Machine-learning estimates, not calculations

Within estimated hybrid DFT (HSE06), Cr migration by the interstitial mechanism in SiC (F-43m) (3C, charge +3) is found to have a migration barrier of 3.21 eV.